Learned estimates of DFT results for known or invented materials (not first-principles results)

Calculations on tetragonal In₅IrSc [P4/mmm] with ML-DFT-r2SCAN yield a ħω_p of 4.76 eV.